Machine-learning estimates, not calculations

crystal & theory & remark & work of interfacial separation [J/m^2] \\
\hline
MgSe(100) [Fm$\bar{3}$m] with a TaC(100) [Fm$\bar{3}$m] overlayer & ML-r2SCAN+rVV10 & this method failed a lab check: work of separation & 0.6 \\
P6/mmm YCu5(11-21) on F-43m CdTe(110) & ML-r2SCAN+rVV10 & this method failed a lab check: work of separation & 1.4 \\
CdGeAs$_2$(101) [I$\bar{4}$2d] with a NiMnSb(110) [F$\bar{4}$3m] overlayer & ML-r2SCAN+rVV10 & this method failed a lab check: work of separation & 1.3 \\
R-3m LiRhO2(10-14) on P42/ncm AuBr(001) & ML-r2SCAN+rVV10 & - & 0.5 \\
C(100) [Fd$\bar{3}$m] with an Al(111) [Fm$\bar{3}$m] overlayer & ML-r2SCAN+rVV10 & this method failed a lab check: work of separation & 3.2 \\
Pm-3m Ni3Si(110) on Immm K2PtS2(011) & ML-r2SCAN+rVV10 & this method failed a lab check: work of separation & 1.6 \\
MgPd(110) [Pm$\bar{3}$m] with a Cr$_3$Si(100) [Pm$\bar{3}$n] overlayer & ML-r2SCAN+rVV10 & - & 3 \\
Ag(110) [Fm$\bar{3}$m] with a ThRh$_3$(100) [Pm$\bar{3}$m] overlayer & ML-r2SCAN+rVV10 & - & 2.5 \\
Ta$_5$B$_6$(010) [Cmmm] with a Be(10$\bar{1}$0) [P6$_3$/mmc] overlayer & ML-r2SCAN+rVV10 & - & 4.6 \\
TbZn(110) [Pm$\bar{3}$m] with a WN(0001) [P$\bar{6}$m2] overlayer & ML-r2SCAN+rVV10 & - & 4.4 \\
BaTe(100) [Fm$\bar{3}$m] with a Rb$_2$S$_3$(100) [Cmc2$_1$] overlayer & ML-r2SCAN+rVV10 & - & 0.3 \\
Zn(10$\bar{1}$0) [P6$_3$/mmc] with a BiTi$_8$O$_7$(010) [Cmmm] overlayer & ML-r2SCAN+rVV10 & - & 1.3 \\
Bi(0001) [R$\bar{3}$m] with a Ti$_2$GaN(0001) [P6$_3$/mmc] overlayer & ML-r2SCAN+rVV10 & - & 1.7 \\
Th$_2$N$_2$Te(101) [I4/mmm] with a WTe$_2$(001) [Pmn2$_1$] overlayer & ML-r2SCAN+rVV10 & this method failed a lab check: work of separation & 0.6 \\
WSi$_2$(110) [I4/mmm] with a FePt(100) [P4/mmm] overlayer & ML-r2SCAN+rVV10 & - & 4.3 \\
Fm-3m CoSi2(110) on P42/mnm MgH2(100) & ML-r2SCAN+rVV10 & this method failed a lab check: work of separation & 1.7 \\